compound & symmetry & case & functional & remark & result \\
\hline
HfAu2 & I4/mmm & Au and Hf on each other's sites, charge: 0 & ML-DFT (r2SCAN) & - & formation energy of a close antisite pair 2.41 eV \\
HgF$_2$(110)/GeS(100) & - & - & ML-r2SCAN+rVV10 & this method failed a lab check & work of separation (WoS) 0.94 J/m² \\
Ir$_3$GeSi$_2$ & Pnma, no. 62 & - & ML-DFT-PBEsol & - & electron-phonon resistivity at 300 K 34.8 μΩ-cm \\
amorphous Mg72Se18Ti10 oxide & - & - & an ML model of a learned potential & - & density ρ 3.48 g cm⁻³ \\
PdSe & P42/m & - & ML-DFT (r2SCAN) & without LO-TO splitting & highest-frequency Γ mode without LO–TO splitting 262 cm⁻¹ \\
Y$_2$Cu$_3$As$_4$ & R$\bar{3}$m, no. 166 & (10$\bar{1}$1) slab & ML-DFT (r2SCAN) & - & electron work function 4.50 eV \\
Rb$_3$Mo$_2$Cl$_9$ & P6$_3$/mmc, no. 194 & absolute temperature 300 K & ML-r2SCAN+U+rVV10 & - & lattice thermal conductivity κ$_{pure}$ of isotopically pure material 0.47 W m⁻¹ K⁻¹ \\
K7SrTaS6O25 & R-3 & - & ML-DFT (r2SCAN) & - & formation energy per atom -2.13 eV/atom \\
W$_4$CrCo$_6$Si & P$\bar{3}$m1, no. 164 & - & ML-DFT (r2SCAN) & - & bulk modulus 289 GPa \\
CaMgNi$_3$B & P6/mmm, no. 191 & (11$\bar{2}$2) slab & ML-DFT (r2SCAN) & - & surface formation energy 1.55 J/m² \\
amorphous SiO$_2$/HfO$_2$ gate stack with 3.6×10¹⁴ cations/cm² in its 50% Lu–50% Y oxide dipole layer & - & - & ML-DFT (r2SCAN) & a learned potential made the glass; this method failed a lab check; the HfO2 is largely crystalline & threshold voltage shift -0.312 V \\
amorphous Y87Bi13 oxide & - & - & ML-r2SCAN with HSE06's shift & a learned potential made the glass; this method failed a lab check & predicted Tauc-plot optical bandgap 3.89 eV \\
Ti$_3$Ir$_4$Pb$_2$O$_{15}$ & P$\bar{6}$m2, no. 187 & - & ML-r2SCAN+U & - & predicted VBM–CBM gap 0.00 eV \\
Ni$_2$SiP$_5$ & C2/m, no. 12 & - & ML-DFT (r2SCAN) & - & shear modulus G 76 GPa \\
TaTi$_3$Nb$_2$Co$_{36}$Cu$_6$ & F$\bar{4}$3m, no. 216 & - & ML-DFT (r2SCAN) & - & Drude plasma frequency 2.85 eV \\
SiAsTeSe glass (atomic ratio Si:As:Te:Se = 10:8:25:57) & - & - & an ML model of a learned potential & - & density ρ 4.33 g cm⁻³ \\
BiPt5Se3 & Pc & - & ML-DFT (r2SCAN) & - & predicted VBM–CBM gap 0.00 eV \\
InGaS3 & Cmc21 & - & ML-r2SCAN+rVV10 & without LO-TO splitting & highest-frequency Γ mode without LO–TO splitting 382 cm⁻¹ \\
Nb$_{22.7}$Te$_{3.5}$Ta$_{1.8}$In$_{1.5}$O$_{70.5}$ glass & - & - & ML-DFT (r2SCAN) & a learned potential made the glass & static dielectric constant ε$_0$ 23.7 \\
β-(Al$_x$Ga$_{1-x}$)$_2$O$_3$ (x = 0.125)/β-Al$_{1.25}$In$_{0.25}$Ga$_{0.5}$O$_3$, pseudomorphic on β-Al$_{1.25}$Ga$_{0.75}$O$_3$(010) & - & - & an ML model of a dielectric-dependent hybrid+SOC & this method failed a lab check & electron barrier from β-Al$_{0.25}$Ga$_{1.75}$O$_3$ into β-Al$_{1.25}$In$_{0.25}$Ga$_{0.5}$O$_3$ 0.47 eV \\
La$_4$O$_4$Se$_3$(110)/GeSb$_2$Te$_4$(0001) & - & - & ML-r2SCAN+rVV10 & this method failed a lab check & work of separation (WoS) 0.39 J/m² \\
Sn$_{28}$Hf$_{5.3}$O$_{66.7}$ glass & - & - & ML-DFT (r2SCAN) & a learned potential made the glass & static dielectric constant ε$_0$ 15.2 \\
LaSe glass (atomic ratio La:Se = 53:47) & - & - & ML-DFT (r2SCAN) & a learned potential made the glass & static dielectric constant ε$_0$ 22.2 \\
Ca$_3$PN(110)/LiAlSi(110) & - & - & ML-r2SCAN+rVV10 with HSE06 band edges & - & hole barrier from Ca$_3$PN into LiAlSi -0.22 eV \\